Estimates from a network trained on simulations

| Compound | Symmetry | Method | Estimated absorption onset relative to the band gap [eV] |
|---|---|---|---|
| CsNiFeF$_{6}$ | P3m1, no. 156 | ML-r²SCAN+U shifted to the HSE06 gap | 0.120 |